Estimated by a model fitted to DFT

1. Fd-3m LaNi2 (111) with an Im-3m W (111) overlayer: ML-predicted r2SCAN+rVV10 work of separation 3.3 J/m2